Formula	Method	Remark	Ideal work of separation [J/m^2]
Au(001)/Y2Si2O7(110) (thortveitite type) stack	ML-r2SCAN+rVV10	this method failed a lab check	0.77
La(001) on BaF2(110) (fluorite structure)	ML-r2SCAN+rVV10	this method failed a lab check	0.69
Rh(001)/ZnO(11−20) (wurtzite type) stack	ML-r2SCAN+rVV10	this method failed a lab check	1.94
Tl(0001) on LaOCl(001) (matlockite structure)	ML-r2SCAN+rVV10	this method failed a lab check	0.29
Cu3Au(111) on TiC(110) (rock salt structure)	ML-r2SCAN+rVV10	this method failed a lab check	3.31
Pt3Sn(111)/MoSi2(101) (molybdenum disilicide type) stack	ML-r2SCAN+rVV10	this method failed a lab check	3.46
Pb(111) on NaTaO3(010) (orthorhombic perovskite structure)	ML-r2SCAN+rVV10	this method failed a lab check	0.37
Pt(111)/TiO2(001) (anatase structure) stack	ML-r2SCAN+rVV10	this method failed a lab check	1.19
W(110) on MgAl2O4(001) (spinel structure)	ML-r2SCAN+rVV10	this method failed a lab check	0.97
Ga(010)/NiGe(111) (MnP type) stack	ML-r2SCAN+rVV10	this method failed a lab check	2.08
Al(001)/MgTiO3(0001) (ilmenite type) stack	ML-r2SCAN+rVV10	this method failed a lab check	0.85
NiAl(110) on ZrSi2(001) (C49 structure)	ML-r2SCAN+rVV10	this method failed a lab check	2.68
K(110) on LiCl(001) (rock salt structure)	ML-r2SCAN+rVV10	this method failed a lab check	0.19
Au(001)/TiO2-ended SrTiO3(001) (cubic perovskite type) stack	ML-r2SCAN+rVV10	this method failed a lab check	0.93
Al(001)/NaCl(001) (rock salt type) stack	ML-r2SCAN+rVV10	this method failed a lab check	0.21
In(101)/Si-ended La2SiO5(010) (X1 oxyorthosilicate type) stack	ML-r2SCAN+rVV10	this method failed a lab check	0.56